Task: estimate the ML model of a learned potential result for amorphous 53.8Y2O3–46.2SiO2 (mol%).
Answer: density ρ 4.5 g/cc

Q: What does ML-DFT-HSE06 give for non-crystalline Sc-doped SiO2 (23 cation % Sc) (remark: a learned potential made the glass)?
A: The estimated band gap including tail states is 5.7 eV.

Task: estimate the ML-r²SCAN+rVV10 result for non-crystalline Al13.9Hf13.9Mg11.9O60.4 (remark: a learned potential made the glass).
Answer: density ρ 5.9 g/cc

Task: estimate the ML-r²SCAN with HSE06 band edges result for a ScCu contact on β-Ga2O3(010) (remark: this method failed a lab check).
Answer: n-type Schottky barrier height 0.1 eV

Q: What does ML-DFT-r2SCAN give for K4Na11Al5F30 in I222?
A: The estimated Eg is 7.5 eV.

Q: What does ML-DFT-r2SCAN give for GdInWO6 in Pna21, No. 33?
A: The incompressibility is 165 GPa.

Q: What does ML-DFT-HSE06 give for antimony on the sulfur site (Sb_S) in lithium thioantimonate in Pmn21, No. 31 (remark: further charges may be stable)?
A: The (0/1−) CTL above the VBM is 2.3 eV.

Task: estimate the ML-HSE06+SOC result for the interface of AlGaAs (Al content 87.5%) with SiGe (Ge content 96.875%), pseudomorphic on GaAs(001) (remark: this method failed a lab check).
Answer: valence-band edge of the first layer above that of the second layer -1.1 eV

Q: What does ML-r²SCAN+rVV10 give for non-crystalline Si28.2Zr6.6O56N9.1 (remark: a learned potential made the glass)?
A: The formation energy E_f is -2.8 eV per atom.

Q: What does ML-DFT-r2SCAN give for Co2NiPt4Pd2 in P-3m1, No. 164?
A: The estimated Eg is 0.0 eV.

Q: What does ML-r²SCAN+rVV10 give for Ag2GeCl6 in P-31m?
A: The incompressibility is 29 GPa.

Q: What does ML-DFT-r2SCAN give for LaAgF6 in R-3m, No. 166?
A: The ΔHf is -2.8 eV per atom.